Properties predicted by machine learning for real and hypothetical materials

K3Na5Ag2O5 in I4/mmm, tetragonal / ML-r2SCAN and r2SCAN+rVV10 / electronic permittivity 3.21
Cu3MoO6 in R-3, rhombohedral / ML-r2SCAN / electronic permittivity 7.66
Tm3AlO6 in Cmc2_1, orthorhombic / ML-r2SCAN and HSE06 / electronic permittivity 3.52
RbInS2 in I4/mcm / ML-r2SCAN and r2SCAN+rVV10 / electronic permittivity 4.39
BiTa7O19 in P-6c2, hexagonal / ML-HSE06 / electronic permittivity 5.00
PbPr12O20 in I23 / ML-r2SCAN / electronic permittivity by r2SCAN 4.37
Zn2HfSe4 in I-4, tetragonal / ML-r2SCAN / electronic permittivity by r2SCAN 6.31
Cr3FeTe4Pd4O24 in P4_2nm, tetragonal / ML-r2SCAN / electronic permittivity 8.4
YAu2(SO4)4 in C2/m / ML-r2SCAN / electronic permittivity 3.38
La3Np2UCl18 in P-6, hexagonal / ML-r2SCAN and r2SCAN+rVV10 / electronic permittivity 3.91
Bi2SbRhSe4S2 in P321, trigonal / ML-HSE06 / electronic permittivity 15.5
CsTmSe2 in R-3m, rhombohedral / ML-r2SCAN / electronic permittivity 5.08